ML-DFT (r2SCAN) gives As₂Ba₄O (P1, #1) (at 300 K) a lattice thermal conductivity of 0.70 W/(m·K).

ML-r2SCAN+U gives GaLiNi₂O₄ (Cmmm, #65) (at 300 K) a lattice thermal conductivity along the c axis of 16.5 W/(m·K).